Sc3CoO6 (R-3), at 300 K
functional: ML-r2SCAN
lattice thermal conductivity without isotope scattering: 20.0 W m⁻¹ K⁻¹

K2Ag4S3 (C2/m, No. 12)
functional: ML-r²SCAN+rVV10
E_form: -0.58 eV/atom

nickelous fluoride (P42/mnm, No. 136)
functional: ML-r²SCAN+U
remark: without LO-TO splitting
maximum zone-center phonon frequency (no LO-TO splitting): 522 cm-1

Ti15NbS32 (R-3m, No. 166)
functional: ML-r2SCAN
rigidity modulus: 31.5 GPa

Ia-3 Dy2O3(110) on R-3m NaYS2(0001), fit 2
functional: ML-r²SCAN+rVV10
remark: this method failed a lab check
work of separation (WoS): 0.95 J m-2

amorphous Si69B25Ba6 oxynitride with 19% N
functional: ML-r²SCAN+rVV10
remark: a learned potential made the glass
formation energy: -2.48 eV/atom

FrAu3S2 (I-42d)
functional: ML-r²SCAN+rVV10, without spin-orbit coupling, averaged at 300 K, over all directions
average hole effective mass: 1.10 mₑ

TiIr3Al2 (P4/mmm, No. 123)
functional: ML-r2SCAN
E_form: -1.01 eV/atom

wolframite-type indium tantalate (−111)/Pt3Sn(111) interface
functional: ML-r²SCAN+rVV10 with HSE06 band edges
E_c − E_F at the interface: 2.49 eV

KCaRhF6 (P-31c)
functional: ML-r2SCAN
m_e*: 33 mₑ

Sr3Cd9Se4O24 (P1, No. 1)
functional: ML-r2SCAN
r2SCAN high-frequency relative permittivity: 3.99

yttrium indium oxide/bismuth scandate heterojunction on KTaO3(001)
functional: an ML model of a dielectric-dependent hybrid + spin-orbit coupling
remark: this method failed a lab check
valence band step from the second layer to the first layer: -0.73 eV